Bear in mind that the vanadium cadmium sulfide VCdS<sub>3</sub> has an ML-estimated transverse sound velocity of 2.2 km/s.
Bear in mind that Ba<sub>2</sub>Be<sub>2</sub>As<sub>2</sub>MnO<sub>2</sub> has an ML-estimated transverse sound velocity of 2.9 km/s.